{"formula": "Be2GaAsSe2", "sg": "Cmc21", "case": "temperature: 300", "xc": "ML-r2SCAN", "directionally averaged lattice thermal conductivity κl at room temperature for a monoisotopic composition (Peierls–Boltzmann equation, r2SCAN) [W/m·K]": 38}